Estimates from a network trained on simulations for possibly hypothetical materials.

Compound; Theory; Remark; Conduction band offset Ec(second layer) − Ec(first layer) [eV]
GaSb/HgₓCd₁₋ₓS (x = 0.625) interface, coherently strained to (110)-oriented GaAs₀.₆₈₇₅Sb₀.₃₁₂₅; ML-HSE06 with spin–orbit coupling; this method failed a lab check; -1.0